Machine-learning estimates, not calculations

monoclinic HfO2, Be atom at an interstitial site beside a La_Hf substitution by ML-estimated HSE06 -> energy released by the reaction La_Hf(-1) + Be_i(-2) → La_Hf–Be_i(-3) 0.02 eV
3C-SiC in F-43m, Sn_Si-Mn_i pair by estimated HSE06 -> E_B (neutral) -0.01 eV
wurtzite BeO, H interstitial as a nearest neighbour of Cd on the Be sublattice by ML-predicted HSE06 -> neutral binding energy 0.38 eV
rutile SnO2, complex of a Ca atom occupying a Sn site and Mo on the Sn site by ML-predicted HSE06 -> binding energy (positive if they attract) (Ca_Sn(-1) + Mo_Sn(+2) → Ca_Sn–Mo_Sn(+1)) 1.54 eV
alpha-Al2O3 in R-3c, Fe in place of one Al atom paired with N substituting for O by ML-estimated HSE06 -> binding energy (positive if they attract) (Fermi level at the valence band's top) -0.77 eV
zinc-blende GaP in F-43m, Se-on-P substitution next to Se occupying one P site by surrogate HSE06 -> stabilization energy of the pair in Se_P(+1) + Se_P(+1) → Se_P–Se_P(+2) -0.36 eV
α-quartz SiO2, N atom occupying an O site paired with a N atom at an interstitial site by surrogate HSE06 -> Fermi-level-dependent binding energy at the valence band's top 1.46 eV
Hf0.5Zr0.5O2 in hafnia's polar orthorhombic form, with Hf and Zr in alternate (001) planes, Ti substituting for Hf beside a Ge_Zr substitution by ML-estimated HSE06 -> complex binding energy for total charge -3 -0.05 eV
monoclinic ZrO2, beryllium in place of one zirconium atom next to calcium replacing a zirconium atom by ML-estimated HSE06 -> energy released by the reaction Be_Zr(-1) + Ca_Zr(0) → Be_Zr–Ca_Zr(-1) 1.65 eV
wurtzite AlN, empty N lattice site immediately neighbouring Cd on the Al sublattice by ML-predicted HSE06 -> binding energy of the -1 complex 1.4 eV
zinc-blende GaAs in F-43m, extra, interstitial Na atom beside interstitial Cl by surrogate HSE06 -> association energy for Cl_i(+1) + Na_i(+1) → Cl_i–Na_i(+2) 0 eV
rutile TiO2, tantalum at a titanium site beside substitutional phosphorus on the oxygen sublattice by estimated HSE06 -> binding energy (Fermi level at the host's own trapped hole's level) -0.15 eV
wurtzite GaN in P63mc, interstitial N beside Be at a Ga site by ML-predicted HSE06 -> binding energy (positive if they attract) (Be_Ga(-1) + N_i(0) → Be_Ga–N_i(-1)) 0.94 eV
Si-I, As on the Si sublattice as a nearest neighbour of Na at an interstitial site by surrogate HSE06 -> pair binding energy at total charge 0 0.09 eV
MgO in Fm-3m, 1NN complex of the Lu_Mg substitutional defect with interstitial Co by ML-HSE06 -> binding energy associated with Lu_Mg(+1) + Co_i(0) → Lu_Mg–Co_i(+1) 0.28 eV
diamond-cubic Ge, P substituting for Ge paired with Zn in place of one Ge atom by ML-estimated HSE06 -> binding energy (positive if they attract) (Fermi level at mid-gap) 0.9 eV
hexagonal La2O3, Zn occupying one La site paired with W on the La sublattice at nearest-neighbour distance by ML-predicted HSE06 -> complex binding energy, W_La(-3) + Zn_La(-1) → W_La–Zn_La(-4) 0.28 eV
C in Fd-3m, one Cu atom in place of a host C atom directly beside a single C interstitial by surrogate HSE06 -> binding energy (positive if they attract) (Cu_C(-2) + C_i(-1) → Cu_C–C_i(-3)) 2.47 eV
wurtzite ZnO, Se occupying one O site next to interstitial Na by ML-predicted HSE06 -> binding energy when E_F lies at mid-gap 0.17 eV
zinc-blende ZnSe in F-43m, single Lu atom replacing Zn next to one Ti atom in place of a host Zn atom by ML-estimated HSE06 -> defect-pair binding energy for Lu_Zn(+1) + Ti_Zn(+1) → Lu_Zn–Ti_Zn(+2) -0.22 eV